Machine-learning estimates, not calculations

At the ML-estimated r2SCAN+rVV10 level, V3Sb (110) on top of NbGe2 (10-10) shows a work per unit area to separate the interface into two free surfaces of 5.14 J m-2.
According to ML-estimated r2SCAN+rVV10, Nb3Sn (100) on top of monoclinic HfZrO4 (001) [ferroelectric hafnia (100)] (remark: this method failed a lab check: work of separation) has a work per unit area to separate the interface into two free surfaces of 2.43 J m-2.
At the ML-estimated r2SCAN+rVV10 level, Ce(111) on MoO3(100) (molybdite structure) (remark: this method failed a lab check: a work of adhesion's change between two substrates) shows a reversible work per unit area to separate the interface into two free surfaces of 4.77 J m-2.
At the ML-estimated r2SCAN+rVV10 level, InAs (110) on top of Pb3O4 (100) shows a work per unit area to separate the interface into two free surfaces of 0.69 J m-2.
According to ML-estimated r2SCAN+rVV10, Ba3Nb2O8 (01-12) on top of BaSnO3 (110) has a work per unit area to separate the interface into two free surfaces of 1.44 J m-2.
At the ML-estimated r2SCAN+rVV10 level, YB4 (100) on top of RuAl (111) shows a work per unit area to separate the interface into two free surfaces of 4.5 J m-2.
At the ML-estimated r2SCAN+rVV10 level, the Mg (0001)/Al-terminated AlB2 (0001) interface (remark: this method has passed no lab check, and failed one on pairs that react) shows a reversible work per unit area to separate the interface into two free surfaces of 1.45 J m-2.
According to ML-estimated r2SCAN+rVV10, In (001) on top of RuSb2 (110) (remark: this method failed a lab check: work of separation) has a work per unit area to separate the interface into two free surfaces of 1.26 J m-2.
At the ML-estimated r2SCAN+rVV10 level, CrO2 (110) on top of Fe3Al2Si4 (010) shows a work per unit area to separate the interface into two free surfaces of 2.86 J m-2.
At the ML-estimated r2SCAN+rVV10 level, ZrPtGe (100) on top of ZrAl3 (001) shows a work per unit area to separate the interface into two free surfaces of 3.58 J m-2.
According to ML-estimated r2SCAN+rVV10, TiGe2 (111) on top of tetragonal YSi2 (103) has a work per unit area to separate the interface into two free surfaces of 1.59 J m-2.
According to ML-estimated r2SCAN+rVV10, Mo (110) on top of ZrSe3 (001) (remark: this method failed a lab check: work of separation) has a work per unit area to separate the interface into two free surfaces of 2.16 J m-2.
According to ML-estimated r2SCAN+rVV10, InTe (111) on top of GdAlO3 (110) (remark: this method failed a lab check: work of separation) has a work per unit area to separate the interface into two free surfaces of 0.45 J m-2.
At the ML-estimated r2SCAN+rVV10 level, RhTe (10-10) on top of Ba5Nb4O15 (0001) (remark: this method failed a lab check: work of separation) shows a work per unit area to separate the interface into two free surfaces of 0.35 J m-2.
According to ML-estimated r2SCAN+rVV10, I4/m Ti5Se4(100) on Imm2 Cu2GeTe3(101) has a work per unit area to separate the interface into two free surfaces of 0.62 J m-2.
At the ML-estimated r2SCAN+rVV10 level, Ti5Se4 (100) on top of Mo (110) shows a work per unit area to separate the interface into two free surfaces of 2.06 J m-2.
According to ML-estimated r2SCAN+rVV10, Ca (110) on top of hexagonal C (0001) has a work per unit area to separate the interface into two free surfaces of 0.8 J m-2.
At the ML-estimated r2SCAN+rVV10 level, the Sb (0001)/Na2O (111) interface (remark: this method failed a lab check: a work of adhesion's change between two substrates) shows a reversible work per unit area to separate the interface into two free surfaces of 0.34 J m-2.
According to ML-estimated r2SCAN+rVV10, I41/amd Mo2N(100) on Pnnm PtGe2(110) has a work per unit area to separate the interface into two free surfaces of 2.42 J m-2.
According to ML-estimated r2SCAN+rVV10, P63/mmc AuSn(0001) on I4/m Zr5Te4(110) has a work per unit area to separate the interface into two free surfaces of 1.26 J m-2.
According to ML-estimated r2SCAN+rVV10, CrB4 (001) on top of LaGaO3 (110) (remark: this method failed a lab check: work of separation) has a work per unit area to separate the interface into two free surfaces of 1.87 J m-2.
According to ML-estimated r2SCAN+rVV10, Tc (0001) on top of Cs2PtC2 (10-10) (remark: this method failed a lab check: work of separation) has a work per unit area to separate the interface into two free surfaces of 0.68 J m-2.
At the ML-estimated r2SCAN+rVV10 level, PdAs2 (110) on top of MgB2 (10-11) shows a work per unit area to separate the interface into two free surfaces of 1.84 J m-2.
According to ML-estimated r2SCAN+rVV10, MoSi2 (001) on top of CaF2 (111) (remark: this method failed a lab check: work of separation) has a work per unit area to separate the interface into two free surfaces of 0.53 J m-2.
At the ML-estimated r2SCAN+rVV10 level, Ta (110) on top of tetragonal GeO2 (100) (remark: this method failed a lab check: work of separation) shows a work per unit area to separate the interface into two free surfaces of 4.05 J m-2.
According to ML-estimated r2SCAN+rVV10, Ti3AlC2 (0001) on top of monoclinic BiVO4 (11-1) (remark: this method failed a lab check: work of separation) has a work per unit area to separate the interface into two free surfaces of 3.5 J m-2.
According to ML-estimated r2SCAN+rVV10, the Cu3Au (111)/C54-type TiSi2 (111) interface (remark: this method has passed no lab check, and failed one on pairs that react) has a reversible work per unit area to separate the interface into two free surfaces of 2.56 J m-2.
At the ML-estimated r2SCAN+rVV10 level, HfRu (110) on top of Ru5Si3 (110) shows a work per unit area to separate the interface into two free surfaces of 4.48 J m-2.
At the ML-estimated r2SCAN+rVV10 level, BaSrTi2O6 (110) [perovskite (100)] on top of LiH (100) shows a work per unit area to separate the interface into two free surfaces of 1.6 J m-2.
According to ML-estimated r2SCAN+rVV10, P6/mmm CoSn(0001) on P63mc AlN(10-10) (remark: this method failed a lab check: work of separation) has a work per unit area to separate the interface into two free surfaces of 2.1 J m-2.
According to ML-estimated r2SCAN+rVV10, AgScSe2 (10-14) on top of AlNbO4 (20-1) has a work per unit area to separate the interface into two free surfaces of 0.71 J m-2.
At the ML-estimated r2SCAN+rVV10 level, WC (11-20) on top of hexagonal La (0001) shows a work per unit area to separate the interface into two free surfaces of 3.34 J m-2.